Machine-learning estimates, not calculations

P63/mcm Mn5Ge3(10-10) on Pm-3n Cr3Si(110) by surrogate r2SCAN+rVV10 -> work of separation 4.32 J/m²
cubic RuAl(100) on a cubic CdTe(100) substrate by surrogate r2SCAN+rVV10 (remark: this method failed a lab check: work of separation) -> work of separation 2.72 J/m²